Calculated results with some random noise added

- monoclinic HfO2, V_O vacancy beside an Y_Hf substitution: approximate HSE06 complex binding energy for total charge -2 0.05 eV